Estimates from a network trained on simulations for materials that may not exist (not first-principles results)

AlN(0001)/WRh₃ interface; ML-r²SCAN; interfacial energy σ: 2.36 J/m^2
InₓGa₁₋ₓAs (x = 0.6875)–In₀.₂₅Al₀.₀₆₂₅Ga₀.₆₈₇₅As heterointerface grown on GaAs(001); ML-HSE06+SOC (remark: this method failed a lab check); band offset VBM(first layer) − VBM(second layer): 0.18 eV
Nb₁₂V₆NiSb₃Pd₂ (space group Pnma, orthorhombic), (100)-oriented surface; ML-r²SCAN; specific surface energy: 2.09 J/m^2
amorphous Si16S68Te16; ML-r2SCAN+D3 (remark: a learned potential made the glass); E_form: -0.25 eV per atom
Fe on c-BN(001); ML-r2SCAN with HSE06 band edges (remark: this method failed a lab check); electron injection barrier: 3.28 eV
Sr4RhSbS8 (space group P4bm), (101) surface; ML-r²SCAN; ionization energy: 4.81 eV
a-Ta₀.₈Si₀.₂O₂.₄ on top of 4H-SiC; ML-r2SCAN with hybrid band edges (remark: a learned potential made the glass; this method failed a lab check); conduction band offset (insulator relative to the semiconductor): 0.51 eV
Re₂₈H₂₈NiN₂O₈ (space group P-1, triclinic); ML-HSE; estimated bandgap: 1.52 eV
RbPd₂S₃ (space group R-3m, rhombohedral), As on the S site (As_S); ML-r2SCAN+rVV10 with HSE06 band edges (remark: further charges may be stable); (0/-) level relative to the valence band maximum: 1.14 eV
Au(111) on GaN(11−20) (wurtzite structure); ML-r2SCAN+rVV10 (remark: this method failed a lab check); work of separation: 1.38 J/m^2
a-Si₀.₅₂Ca₀.₃₁Na₀.₁₇Ox; ML-r2SCAN with HSE06's shift (remark: a learned potential made the glass; this method failed a lab check); estimated Tauc gap energy E_T: 6.08 eV
Zr2Pd3P3 (space group Pnma), (410) surface; ML-r²SCAN; vacuum work function: 4.44 eV
HfGe₃O₈ (space group Immm, orthorhombic), neutral Hf-site vacancy (V_Hf), at the Hf-rich extreme; ML-r²SCAN; formation enthalpy: 16.49 eV
Zr₃Al₂Ge₃ (space group P6₃/mcm, hexagonal); ML-r2SCAN+rVV10; bulk modulus B: 124 GPa
Al₀.₂₅Ga₀.₇₅As₀.₁₂₅Sb₀.₈₇₅–HgₓCd₁₋ₓS (x = 0.0625) heterointerface grown on GaSb(001); ML-HSE06+SOC (remark: this method failed a lab check); band offset VBM(first layer) − VBM(second layer): 1.60 eV
film of MgAu(110) [Pm-3m] on CuGaO₂(01-12) [R-3m]; ML-r2SCAN+rVV10 (remark: this method failed a lab check); work of separation: 1.16 J/m^2
PbI₂ monolayer/TaN(100); ML-r2SCAN+rVV10; energy per unit area to separate the interface into unrelaxed slabs: 1.66 J/m^2
Rb₂Rh₂Zn₄P₅ (space group I4mm, tetragonal), (100)-oriented surface; ML-GGA-PBEsol; specific surface energy: 0.60 J/m^2
TaTi₃Nb₂ (space group Amm2, orthorhombic), (100)-oriented surface; ML-r²SCAN; specific surface energy: 2.10 J/m^2
SrCuScSe2S (space group Cmcm), Mg on Sc's site; ML-HSE (remark: further charges may be stable); (0/-) level relative to the valence band maximum: 0.00 eV
ZnBe₂Se₃ (space group Imm2, orthorhombic); ML-r²SCAN; bulk modulus B: 74 GPa
amorphous As4Ta62Se34; ML-r2SCAN+rVV10 (remark: a learned potential made the glass); material density: 11.93 g/cm3
Mo(110)/zircon-type ScPO₄(100) interface; ML-r2SCAN+rVV10 (remark: this method failed a lab check); work of separation: 1.06 J/m^2
BaSc2ZnO5 (space group I4/mcm), (001) surface; ML-RPBE; RPBE-calculated hydrogen adsorption energy ΔE_H*: 0.44 eV